Calculated results with some random noise added

At the approximate HSE level, a pair made of a substitutional Mg impurity at the Hf site and a substitutional Si impurity at the Hf site (Mg_Hf–Si_Hf) in hafnia (space group No. 29) shows an E(-3/-2) - E_VBM of 5.97 eV.
According to approximate HSE, a pair made of a substitutional As impurity and C at an interstitial site (As_Si–C_i) in diamond cubic silicon has an E(-1/0) - E_VBM of 0.94 eV.
At the approximate HSE level, a pair made of a substitutional Hf impurity at the Al site and a substitutional Ti impurity at the Al site (Hf_Al–Ti_Al) in wurtzite aluminum nitride (space group No. 186) shows an E(+1/+2) - E_VBM of 2.28 eV.
According to approximate HSE, a pair made of a substitutional N impurity at the O site and a vacant Mg site (N_O–Va_Mg) in rock salt magnesia (remark: N_O–v_Mg can rearrange into a lower defect) has an E(-3/-2) - E_VBM of 4.38 eV.
At the approximate HSE level, a pair made of a substitutional C impurity at the N site and a substitutional P impurity at the Si site (C_N–P_Si) in β-silicon nitride (space group No. 176) shows an E(-2/0) - E_VBM of 5.26 eV.
At the approximate HSE level, a pair made of a substitutional Al impurity at the Si site and a substitutional Cl impurity at the C site (Al_Si–Cl_C) in 4H-silicon carbide (space group No. 186) shows an E(+1/+2) - E_VBM of 2.26 eV.
According to approximate HSE, a pair made of a substitutional Ga impurity at the Hf site and a substitutional Ta impurity at the Hf site (Ga_Hf–Ta_Hf) in ordered Hf0.5Zr0.5O2 (space group No. 7) (alloy in an ordered configuration) has an E(-2/-1) - E_VBM of 5.35 eV.
According to approximate HSE, a pair made of a substitutional S impurity at the O site and the Ga self-interstitial (S_O–Ga_i) in monoclinic gallium(III) oxide (remark: at or just beyond a band edge in HSE06) has an E(-1/+1) - E_VBM of 4.82 eV.